Machine-learning estimates, not calculations

With ML-r2SCAN, we obtain for diffusing Be interstitials in the 0 charge state in Si2N2O (orthorhombic) an activation energy for migration of 1.27 eV.
With estimated r2SCAN, we obtain for I_Si bound to a nearest-neighbour Si vacancy in charge state 0 in 4H-SiC a long-range migration barrier of 4.63 eV.